Provenance: each value below was estimated by a machine-learned model emulating the named method, and none was calculated or measured. Some random noise has been added.

The value we adopt for the ML-predicted r2SCAN+rVV10 relaxed work of separation (cost per unit area of detaching the film, with the impurity on the more favourable face) of Al (001) in contact with molybdenum disilicide-structured MoSi2 (001) across an interface containing an amount of Si equivalent to 1 ML (remark: this method has passed no lab check, and failed one on pairs that react) is about 2.00 J/m^2.
The ML-predicted r2SCAN result for the work of separation of the In (101)/scheelite-structured BaWO4 (001) junction incorporating 6.9e14 atoms/cm² of Al (remark: not checked against measurements) is 0.7 J/m^2.
Here the interfacial work of separation (both surfaces relaxed, impurity retained by the one that binds it more strongly) for Ir (111) bonded to Pt-terminated delafossite-structured PtCoO2 (0001) with H at a dose of 6.3e14 cm^-2 in between (remark: this method has passed no lab check, and failed one on pairs that react) is given by ML-predicted r2SCAN+rVV10 as about 3.81 J/m^2.
For the relaxed adhesion energy (work per area to split the interface, minimized over which surface keeps the impurity) of Ce (001) on C40-structured TaSi2 (10-11) with F at a dose of 9.0e14 cm^-2 trapped beneath the film (remark: this method has passed no lab check, and failed one on pairs that react), ML-predicted r2SCAN+rVV10 yields 2.22 J/m^2.
If ML-predicted r2SCAN+rVV10 is used for tugarinovite-structured MoO2 (-101) coated with Bi (0001), with 4.4 atoms/nm² of F at the boundary (remark: this method has passed no lab check, and failed one on pairs that react), the resulting relaxed work of separation (impurity left on the energetically preferred surface) is about 0.28 J/m^2.
For a system consisting of Pd (001)/ζ-Fe2N-structured W2C (111) with 3.1 atoms/nm² of P between film and substrate (remark: not checked against measurements), the ML-predicted r2SCAN relaxed work of separation (cost per unit area of detaching the film, with the impurity on the more favourable face) is 3.1 J/m^2.
